Surrogate-model predictions

* AlN, vacancy–arsenic complex (V_N–As_Al): surrogate HSE06 pair binding energy (positive if bound) for As_Al′′ + V_N′ -> (As_Al–V_N)′′′ 3.04 eV
* 4H-SiC (P63mc), La on Si's site next to vanadium (V, which isn't a vacancy) on Si's site: ML-HSE06 (remark: shallow levels aren't counted) (−/2−) defect level above the top of the valence band 2.68 eV
* HfO2 (Pca2_1, #29), tungsten–tantalum complex (W_Hf–Ta_Hf): estimated HSE06 pair binding energy (positive if bound) for Fermi level in the middle of the gap 0.05 eV
* monoclinic ZrO2 (P21/c), Al on Zr's site next to Sn on Zr's site: ML-predicted HSE06 (remark: shallow levels aren't counted) (+/0) defect level below the bottom of the conduction band 4.54 eV
* alpha-quartz SiO2, hydrogen–vacancy complex (H_i–V_Si): estimated HSE06 pair binding energy (positive if bound) for V_Si′′′ + H_i^{•} -> (V_Si–H_i)′′ 5.19 eV
* corundum Al2O3, interstitial helium diffusion, +2 charge state: ML-predicted r²SCAN migration barrier 2.9 eV
* Si, fluorine–cobalt complex (F_i–Co_i): ML-HSE06 pair binding energy (positive if bound) for Fermi level at the valence band maximum -0.14 eV
* β-Ga2O3 (C2/m, #12), chlorine–sulfur complex (Cl_i–S_O): ML-predicted HSE06 pair binding energy (positive if bound) for S_O^{×} + Cl_i^{×} -> (S_O–Cl_i)^{×} 0.18 eV